Machine-learning estimates, not calculations

Calculations on the 1NN complex of substitutional Be on the Al site with interstitial Li in α-Al2O3 with ML-HSE06 yield a binding energy (attraction positive) for Be_Al(0) + Li_i(+1) → Be_Al–Li_i(+1) of 0.57 eV.

Calculations on interstitial H next to interstitial vanadium (V, which isn't a vacancy) in α-quartz SiO2 (P3221) with surrogate DFT-HSE06 (remark: shallow levels aren't counted) yield an acceptor ionization energy (0/-) of 7.25 eV.

With surrogate r2SCAN, we obtain for vacancy-assisted Ga on O sites (with V_O) [+1] in ZnO (wurtzite) a diffusion barrier of 2.22 eV.

With ML-HSE06, we obtain for one Be atom in an interstitial position as a nearest neighbour of the Ni_i defect in hafnon, HfSiO4 (remark: shallow levels aren't counted) a ε(+2/0) − E_V of 4.8 eV.

Calculations on P on C's site next to interstitial H in diamond with ML-HSE06 (remark: shallow levels aren't counted) yield a thermodynamic +2/+1 level above the valence band of 0.53 eV.

Calculations on a substitutional Ag impurity complexed with vanadium in an interstitial position in elemental silicon (Si) with estimated HSE06 (remark: shallow levels aren't counted) yield a (0/−1) charge transition level above the VBM of 0.92 eV.

Calculations on K substituting for Sn next to Zr replacing a Sn atom in litharge-type SnO with ML-estimated HSE06 yield a binding energy (positive if they attract) (Fermi level at the valence band's top) of 0.13 eV.

Calculations on a nitrogen atom at an interstitial site beside a fluorine interstitial in hexagonal La2O3 (P-3m1) with ML-HSE06 (remark: shallow levels aren't counted) yield a transition level above valence band (0/-2) of 2.78 eV.

Calculations on the S_O-N_i pair in HfO2 (Pca21) with surrogate HSE06 (remark: shallow levels aren't counted) yield a ε(-2/-3) referenced to the valence band edge of 5.83 eV.

With ML-r2SCAN, we obtain for mobile interstitial W, q = +1 in rutile SnO2 a migration energy of 1.2 eV.

With estimated HSE06, we obtain for an interstitial N atom and the V_Ga defect on neighbouring sites in CuAu-I ordered InGaAs2 (P-4m2) (an ordered alloy) (remark: shallow levels aren't counted) a ε(0/-1) above the valence band maximum of 0.34 eV.

With ML-predicted HSE06, we obtain for a complex of lanthanum on the boron site and the boron vacancy in hexagonal BN (remark: shallow levels aren't counted) a thermodynamic +1/0 level above the valence band of 1.76 eV.

With ML-estimated r2SCAN, we obtain for Zr on the Ga site paired with a Ga vacancy [-2] in GaN (wurtzite) a migration barrier of 2.39 eV.

With estimated r2SCAN, we obtain for selenium hopping via vacancies in Cu (Fm-3m) (fcc, on Cu's site, paired with a vacancy of Cu) a migration enthalpy of 0.83 eV.

With ML-estimated r2SCAN, we obtain for mobile interstitial Zr, q = +2 in BAs (F-43m) (zinc-blende) an activation energy for migration of 2.04 eV.

Calculations on interstitial O paired with interstitial N at nearest-neighbour distance in 3C-SiC with surrogate HSE06 yield a binding energy with the Fermi level at mid-gap of 1.69 eV.

With ML-HSE06, we obtain for F in an interstitial position neighboring vanadium in an interstitial position in Ge an association energy (positive means attraction) for Fermi level at the valence band maximum of 0.71 eV.

With ML-predicted r2SCAN, we obtain for the +1 state of Br interstitial in GaSb (F-43m) (zinc-blende) a migration barrier of 1.09 eV.

With ML-predicted HSE06, we obtain for the Si_O-Cr_i pair in monoclinic Ga2O3 a binding energy (positive if they attract) (Si_O(0) + Cr_i(+2) → Si_O–Cr_i(+2)) of 1.08 eV.

With ML-estimated HSE06, we obtain for the Ag_Si-Mg_Si pair in beta-Si3N4 (P63/m) (remark: shallow levels aren't counted) a position of the +1/0 level above the VBM of 0.14 eV.

Calculations on an interstitial Cr atom with Na occupying one Ga site as its nearest neighbour in zinc-blende GaP with ML-HSE06 yield a binding energy, neutral complex from neutral partners of 2.92 eV.

Calculations on I on O's site next to Sr on Zr's site in m-ZrO2 with ML-estimated HSE06 (remark: shallow levels aren't counted) yield a E(+3/+1) − E_VBM of 0.79 eV.

With ML-r2SCAN, we obtain for Zr_Si with a neighbouring V_Si in TiSi2 (C54) a hopping barrier for long-range diffusion of 1.74 eV.

With surrogate HSE06, we obtain for a complex of substitutional S on the N site and As at a site normally held by N at nearest-neighbour separation in wurtzite AlN (remark: shallow levels aren't counted) a +2/+1 charge-state transition energy above the VBM of 0.98 eV.

With ML-HSE06, we obtain for one F atom in an interstitial position immediately neighbouring one N atom in place of a host Se atom in zinc-blende ZnSe a binding energy (positive if they attract) (Fermi level at the valence band's top) of 1.31 eV.

Calculations on Ca on the In site paired with Y replacing an In atom in bixbyite In2O3 with surrogate HSE06 (remark: shallow levels aren't counted) yield a transition level below conduction band (+1/0) of 2.18 eV.

Calculations on nitrogen replacing an oxygen atom paired with a Zn_In substitution in crystalline InGaZnO4, with Ga and Zn ordered in rows with ML-HSE06 yield a Fermi-level-dependent binding energy at the conduction band's bottom of -0.61 eV.

With ML-HSE06, we obtain for the C_W-Na_W complex in 2H-WSe2 (P63/mmc) a binding energy (positive if they attract) (C_W(-1) + Na_W(-1) → C_W–Na_W(-2)) of 1.27 eV.

With ML-r2SCAN, we obtain for nitrogen migration by the interstitial mechanism in MgO (Fm-3m) (rock-salt, charge +3) a long-range migration barrier of 1.37 eV.

Calculations on an Al atom occupying a Ca site paired with Ga at a Ca site in fluorite CaF2 with ML-estimated HSE06 (remark: shallow levels aren't counted) yield a ε(+2/0) − E_V of 6.7 eV.

Calculations on the 1NN complex of As on the P sublattice with As substituting for In in cubic InP (F-43m) with ML-predicted HSE06 (remark: shallow levels aren't counted) yield a ε(+1/0) − E_V of 0.67 eV.

With ML-r2SCAN, we obtain for interstitially diffusing As in the -1 charge state in orthorhombic YF3 a kinetic barrier to long-range diffusion of 0.64 eV.